Estimated by a model fitted to DFT

## zinc-blende ZnTe, diffusing In interstitials carrying total charge +3
estimated HSE06 results
migration energy: 1.2 eV